Output of a DFT surrogate for known or invented materials

interface of Si₁₋ₓGeₓ (x = 0.5625) with InₓGa₁₋ₓAs (x = 0.0625), coherently strained to (001)-oriented GaAs by ML-HSE06 + SOC (remark: this method failed a lab check) => band offset VBM(Si₀.₄₃₇₅Ge₀.₅₆₂₅) − VBM(In₀.₀₆₂₅Ga₀.₉₃₇₅As) 0.22 eV
interface of InAs with HgₓMg₁₋ₓSe (x = 0.25), coherently strained to (110)-oriented GaSb by ML-HSE06 + SOC (remark: this method failed a lab check) => band offset VBM(InAs) − VBM(Hg₀.₂₅Mg₀.₇₅Se) 1.13 eV
In0.0625Ga0.9375As/In0.125Al0.875As on InP(001) by ML-HSE06 + SOC (remark: this method failed a lab check) => band offset VBM(In₀.₀₆₂₅Ga₀.₉₃₇₅As) − VBM(In₀.₁₂₅Al₀.₈₇₅As) 0.51 eV
interface of Si₁₋ₓGeₓ (x = 0.9375) with In₀.₂₅Ga₀.₇₅As₀.₈₁₂₅P₀.₁₈₇₅, coherently strained to (110)-oriented GaAs by ML-HSE06 + SOC (remark: this method failed a lab check) => band offset VBM(Si₀.₀₆₂₅Ge₀.₉₃₇₅) − VBM(In₀.₂₅Ga₀.₇₅As₀.₈₁₂₅P₀.₁₈₇₅) 0.52 eV
interface of In₀.₃₇₅Ga₀.₆₂₅As₀.₁₂₅Sb₀.₈₇₅ with In₀.₆₂₅Ga₀.₃₇₅As₀.₉₃₇₅P₀.₀₆₂₅, coherently strained to (001)-oriented GaSb by ML-HSE06 + SOC (remark: this method failed a lab check) => band offset VBM(In₀.₃₇₅Ga₀.₆₂₅As₀.₁₂₅Sb₀.₈₇₅) − VBM(In₀.₆₂₅Ga₀.₃₇₅As₀.₉₃₇₅P₀.₀₆₂₅) 0.49 eV
In0.375Al0.5625Ga0.0625P/AlP on GaAs(001) by ML-HSE06 + SOC (remark: this method failed a lab check) => band offset VBM(In₀.₃₇₅Al₀.₅₆₂₅Ga₀.₀₆₂₅P) − VBM(AlP) 0.12 eV
interface of InₓAl₁₋ₓSb (x = 0.5) with MgS₁₋ₓTeₓ (x = 0.25), coherently strained to (001)-oriented InP by ML-HSE06 + SOC (remark: this method failed a lab check) => band offset VBM(In₀.₅Al₀.₅Sb) − VBM(MgS₀.₇₅Te₀.₂₅) 2.16 eV
In0.5Al0.25Ga0.25Sb/In0.125Ga0.875As0.3125Sb0.6875 on GaP(001) by ML-HSE06 + SOC (remark: this method failed a lab check) => band offset VBM(In₀.₅Al₀.₂₅Ga₀.₂₅Sb) − VBM(In₀.₁₂₅Ga₀.₈₇₅As₀.₃₁₂₅Sb₀.₆₈₇₅) 0.28 eV
interface of Zn₀.₈₁₂₅Cd₀.₁₈₇₅S₀.₂₅Se₀.₇₅ with Al₀.₁₂₅Ga₀.₈₇₅As₀.₁₂₅P₀.₈₇₅, coherently strained to (110)-oriented GaAs by ML-HSE06 + SOC (remark: this method failed a lab check) => band offset VBM(Zn₀.₈₁₂₅Cd₀.₁₈₇₅S₀.₂₅Se₀.₇₅) − VBM(Al₀.₁₂₅Ga₀.₈₇₅As₀.₁₂₅P₀.₈₇₅) -0.68 eV
In0.125Al0.0625Ga0.8125Sb/InAs0.5P0.5 on GaAs(110) by ML-HSE06 + SOC (remark: this method failed a lab check) => band offset VBM(In₀.₁₂₅Al₀.₀₆₂₅Ga₀.₈₁₂₅Sb) − VBM(InAs₀.₅P₀.₅) 1.07 eV
interface of In₀.₆₂₅Al₀.₀₆₂₅Ga₀.₃₁₂₅P with In₀.₆₈₇₅Ga₀.₃₁₂₅As₀.₅₆₂₅P₀.₄₃₇₅, coherently strained to (001)-oriented InP by ML-HSE06 + SOC (remark: this method failed a lab check) => band offset VBM(In₀.₆₂₅Al₀.₀₆₂₅Ga₀.₃₁₂₅P) − VBM(In₀.₆₈₇₅Ga₀.₃₁₂₅As₀.₅₆₂₅P₀.₄₃₇₅) -0.18 eV
interface of In₀.₀₆₂₅Al₀.₈₇₅Ga₀.₀₆₂₅N with AlₓGa₁₋ₓN (x = 0.1875), coherently strained to (0001)-oriented ZnO by ML-HSE06 + SOC (remark: this method failed a lab check) => band offset VBM(In₀.₀₆₂₅Al₀.₈₇₅Ga₀.₀₆₂₅N) − VBM(Al₀.₁₈₇₅Ga₀.₈₁₂₅N) -0.34 eV
interface of AlₓGa₁₋ₓAs (x = 0.5625) with Al₀.₂₅Ga₀.₇₅As₀.₆₈₇₅Sb₀.₃₁₂₅, coherently strained to (110)-oriented InP₀.₇₅Sb₀.₂₅ by ML-HSE06 + SOC (remark: this method failed a lab check) => band offset VBM(Al₀.₅₆₂₅Ga₀.₄₃₇₅As) − VBM(Al₀.₂₅Ga₀.₇₅As₀.₆₈₇₅Sb₀.₃₁₂₅) -0.34 eV
interface of InAs₁₋ₓPₓ (x = 0.1875) with AlAs₁₋ₓSbₓ (x = 0.625), coherently strained to (110)-oriented InAs by ML-HSE06 + SOC (remark: this method failed a lab check) => band offset VBM(InAs₀.₈₁₂₅P₀.₁₈₇₅) − VBM(AlAs₀.₃₇₅Sb₀.₆₂₅) -0.15 eV
GaAs/In0.6875Ga0.3125P on AlAs0.375P0.625(001) by ML-HSE06 + SOC (remark: this method failed a lab check) => band offset VBM(GaAs) − VBM(In₀.₆₈₇₅Ga₀.₃₁₂₅P) 0.40 eV
In0.5Al0.25Ga0.25As/Cd0.6875Mg0.3125S0.75Te0.25 on GaSb(001) by ML-HSE06 + SOC (remark: this method failed a lab check) => band offset VBM(In₀.₅Al₀.₂₅Ga₀.₂₅As) − VBM(Cd₀.₆₈₇₅Mg₀.₃₁₂₅S₀.₇₅Te₀.₂₅) 0.80 eV